Crystal; Theory; Remark; Formation energy E_f [eV/atom]
amorphous Si₃As₅Te₂; ML-r2SCAN+rVV10; a learned potential made the glass; 0.06
amorphous Si–Al–B–O–N (29.6 at.% Si, 5.5 at.% Al, 4.3 at.% B, 33.9 at.% O and 26.7 at.% N); ML-r2SCAN+rVV10; a learned potential made the glass; -2.02
amorphous Ni27W44Ir15P14; ML-r²SCAN; a learned potential made the glass; 0.01
NbW glass (atomic ratio Nb:W = 61:39); ML-r²SCAN; a learned potential made the glass; 0.27
amorphous HfSbS (atomic ratio Hf:Sb:S = 62:17:21); ML-r2SCAN+rVV10; a learned potential made the glass; -0.76
CoBaSi glass (atomic ratio Co:Ba:Si = 79:13:8); ML-r²SCAN; a learned potential made the glass; 0.07
amorphous Ta–Nb–Al–O (26 at.% Ta, 1.7 at.% Nb, 1.2 at.% Al and 71.1 at.% O); ML-r2SCAN+rVV10; a learned potential made the glass; -3.02
amorphous Al–Ba–O–N (24.9 at.% Al, 21.2 at.% Ba, 44.8 at.% O and 9.2 at.% N); ML-r2SCAN+rVV10; a learned potential made the glass; -2.83
amorphous AsS (atomic ratio As:S = 33:67); ML-r2SCAN+rVV10; a learned potential made the glass; -0.03
amorphous SiSeS (atomic ratio Si:Se:S = 15:68:17); ML-r2SCAN+rVV10; a learned potential made the glass; -0.15
amorphous Sb30Ag23S39Se8; ML-r2SCAN+rVV10; a learned potential made the glass; -0.14
amorphous Sn–Al–In–O (14.8 at.% Sn, 14.8 at.% Al, 7.4 at.% In and 63 at.% O); ML-r2SCAN+rVV10; a learned potential made the glass; -2.28
amorphous Mo44N24H20Si12 at 2.801 g/cm³; ML-r2SCAN+rVV10; a learned potential made the glass; -0.09
amorphous Ti36Ge37Al27 oxide; ML-r2SCAN+rVV10; a learned potential made the glass; -2.65
MgNiTa glass (atomic ratio Mg:Ni:Ta = 59:36:5); ML-r²SCAN; a learned potential made the glass; -0.03
amorphous Bi65Pb20As15 oxide; ML-r2SCAN+rVV10; a learned potential made the glass; -1.34
amorphous Hf93Mo5Al2 oxide; ML-r2SCAN+rVV10; a learned potential made the glass; -3.63
amorphous Ga10Si9Te50Se31; ML-r2SCAN+rVV10; a learned potential made the glass; -0.15
amorphous GeTeS (atomic ratio Ge:Te:S = 32:6:62); ML-r2SCAN+rVV10; a learned potential made the glass; -0.24
amorphous Sn–Al–O (18.2 at.% Sn, 18.2 at.% Al and 63.6 at.% O); ML-r2SCAN+rVV10; a learned potential made the glass; -2.39
amorphous N70B24W6; ML-r²SCAN; a learned potential made the glass; -0.68
amorphous Ti48Mg23Y16Si13 oxynitride with 15% N; ML-r2SCAN+rVV10; a learned potential made the glass; -3.03
amorphous Hf–Y–Zr–O (17.4 at.% Hf, 9.1 at.% Y, 8.4 at.% Zr and 65.2 at.% O); ML-r2SCAN+rVV10; a learned potential made the glass; -3.77
amorphous Hf39La32Bi29 oxynitride with 31% N; ML-r2SCAN+rVV10; a learned potential made the glass; -2.57